Estimated by a model fitted to DFT

ML-estimated r²SCAN+rVV10 run on HoTe(100)/Ir(111) interface finished: work of separation = 2.83 J/m²